Machine-learning estimates, not calculations

Within surrogate r2SCAN+rVV10, a film of TiH2(112) on tetragonal BaTiO3(100) (remark: this method failed a lab check: work of separation) is found to have a work of separation of 2.13 J/m². a film of Cr3Si(100) on TiH2(112) was studied in surrogate r2SCAN+rVV10, where its work of separation equals 3.99 J/m².